{"compound": "Cd(0001) on a S-terminated Ti2SC(0001) substrate", "method": "ML-r2SCAN+rVV10", "remark": "this method failed a lab check", "contact angle θ [degrees]": 0}
{"compound": "CoCs3O3", "space_group": "No. 176", "method": "ML-r2SCAN+U", "T_MFA [K]": 14.6}